Estimates for ideal, clean interfaces

Cu(111) on Zr-ended Zr2SnC(0001) (211 MAX structure)
functional: ML-estimated r²SCAN+rVV10
remark: this method has passed no lab check, and failed one on pairs that react
reversible work per unit area to separate the interface into two free surfaces: 3.77 J/m²

tetragonal NbP (001)/tetragonal TeO₂ (101) interface
functional: ML-estimated r²SCAN+rVV10
remark: this method failed a lab check: work of separation
work per unit area to separate the interface into two free surfaces: 3.42 J/m²

Fm-3m CaF2(111) on Pnma SrCO3(100)
functional: ML-estimated r²SCAN+rVV10
work per unit area to separate the interface into two free surfaces: 0.54 J/m²

bcc V (110)/anti-ThCr2Si2-type La₂BiO₂ (103) interface
functional: ML-estimated r²SCAN+rVV10
work per unit area to separate the interface into two free surfaces: 2.3 J/m²

CsCl-type TmTl (110)/tetragonal MoO₂ (100) interface
functional: ML-estimated r²SCAN+rVV10
work per unit area to separate the interface into two free surfaces: 2.38 J/m²

bcc Ra (110)/orthorhombic BeSiN₂ (010) interface
functional: ML-estimated r²SCAN+rVV10
remark: this method failed a lab check: work of separation
work per unit area to separate the interface into two free surfaces: 1.44 J/m²

orthorhombic BiTi₈O₇ (010)/hexagonal NbSe₂ (0001) interface
functional: ML-estimated r²SCAN+rVV10
work per unit area to separate the interface into two free surfaces: 1.32 J/m²

cubic ScPdSb (100)/tetragonal FeGa₃ (001) interface
functional: ML-estimated r²SCAN+rVV10
work per unit area to separate the interface into two free surfaces: 2.2 J/m²

P4/mmm MnIr(110) on I222 Ag2BaSnSe4(001)
functional: ML-estimated r²SCAN+rVV10
remark: this method failed a lab check: work of separation
work per unit area to separate the interface into two free surfaces: 1.97 J/m²

P4/nmm ZrS(001) on Im-3m Cr(111)
functional: ML-estimated r²SCAN+rVV10
work per unit area to separate the interface into two free surfaces: 1.68 J/m²

monoclinic NbSe₃ (001)/monoclinic Ta₂Se₃ (101̄) interface
functional: ML-estimated r²SCAN+rVV10
work per unit area to separate the interface into two free surfaces: 0.75 J/m²

Ni(111) on SnO(001) (litharge structure)
functional: ML-estimated r²SCAN+rVV10
remark: this method failed a lab check: a work of adhesion's change between two substrates
reversible work per unit area to separate the interface into two free surfaces: 1.97 J/m²